# Machine-learning estimates for real and hypothetical materials

With ML-r2SCAN with HSE06 band edges, we obtain for the NbNi3/ZnTe(001) interface (remark: this method failed a lab check) a ΦBn of 1.41 eV.
With ML-r2SCAN with HSE06 band edges, we obtain for the ScB2/InAlAs2(110) interface (remark: this method failed a lab check) a ΦBn of 0.49 eV.